Estimates, from a fitted model

For each compound: ML-estimated thermal conductivity [W/(m K)]; ML-estimated bulk modulus [GPa]
NaFe2F5 | 2.31 71
NbNaK2S4 (space group P-1) | 1.06 19
MgCa2As2 | 2.17 47
YTlS2 | 1.46 48
CdB2Se4 | 2.51 57
Ba2SiTe3.68Se0.32 | 0.63 25
In5Sm3O12 | 5.9 160
OBiSI2 | 0.65 25
H2Se (space group Pbcm) | 3.95 8
BaSiAg2Se4 | 0.469 42
Ba2CuSb2 | 1.24 38
KSe3 | 0.98 16
BiTl3S3 | 0.402 22
GaCs3P2O8 | 1.26 35
Gd3Cs2SbO8 | 1.52 90
K2LiInP2 | 1.97 30
LaFeSb | 2.30 71
Al0.9Ge2.1Ru2 | 4.18 170
CeSi12Fe4 | 7.5 150
MnFPbBiS3 | 0.77 43
Zn0.95Ni0.05CO3 | 3.29 130
TiSbPt (space group Pnma) | 2.96 140
Cd0.3Mg0.7PdO3 | 5.0 170
Zr3FeGa4 | 9.1 130